Estimated by a model fitted to DFT

At the ML-r2SCAN+rVV10 level, the RuAl(100) [Pm-3m]/ZnTiO3(0001) [R-3] interface (remark: this method failed a lab check: work of separation) shows a work of separation W_sep of 1.83 J/m2.
At the ML-r2SCAN+rVV10 level, Pm-3n Nb3Te(110) on I41md NbP(103) shows a work of separation W_sep of 4.08 J/m2.
According to ML-r2SCAN+rVV10, the PrPt2(100) [Fd-3m]/Pd4Se(100) [P-421c] interface has a work of separation W_sep of 3.75 J/m2.
According to ML-r2SCAN+rVV10, the Ca2Si(001) [Pnma]/SrV2O6(001) [Pnma] interface has a work of separation W_sep of 1.12 J/m2.
According to ML-r2SCAN+rVV10, Cmcm ZrSi(001) on C2/c GdNbO4(010) (remark: this method failed a lab check: work of separation) has a work of separation W_sep of 1.44 J/m2.
At the ML-r2SCAN+rVV10 level, the K(100) [Im-3m]/NiAs(10-11) [P63/mmc] interface shows a work of separation W_sep of 1.16 J/m2.
According to ML-r2SCAN+rVV10, P63/mmc Tc(10-11) on P4/nmm CaHI(001) (remark: this method failed a lab check: work of separation) has a work of separation W_sep of 0.57 J/m2.
At the ML-r2SCAN+rVV10 level, the BaNbO3(111) [Pm-3m]/Pb(100) [Fm-3m] interface shows a work of separation W_sep of 1.58 J/m2.
According to ML-r2SCAN+rVV10, the TiAl(001) [P4/mmm]/NbIr3(100) [Pm-3m] interface has a work of separation W_sep of 7.28 J/m2.
At the ML-r2SCAN+rVV10 level, Ir(111) on Mo5Si3(101) (W5Si3 structure) (remark: this method has passed no lab check, and failed one on pairs that react) shows a work of separation W_sep of 5 J/m2.
At the ML-r2SCAN+rVV10 level, the Nb2C(100) [Pnma]/Na(100) [Im-3m] interface shows a work of separation W_sep of 1.24 J/m2.
At the ML-r2SCAN+rVV10 level, the Nb(110) [Im-3m]/NaInSe2(01-12) [R-3m] interface (remark: this method failed a lab check: work of separation) shows a work of separation W_sep of 2.13 J/m2.
According to ML-r2SCAN+rVV10, R-3m HgIn(01-12) on Cmcm Gd3NbO7(010) (remark: this method failed a lab check: work of separation) has a work of separation W_sep of 0.6 J/m2.
According to ML-r2SCAN+rVV10, P42/mnm ZnSb2O6(101) on R-3 ZnPtF6(01-12) has a work of separation W_sep of 1.01 J/m2.
According to ML-r2SCAN+rVV10, the BaTe3(101) [P-421m]/BaMg2Sb2(0001) [P-3m1] interface has a work of separation W_sep of 0.64 J/m2.
According to ML-r2SCAN+rVV10, the Ga2O3(100) [C2/m]/ZnFe2O4(100) [Fd-3m] interface has a work of separation W_sep of 1.36 J/m2.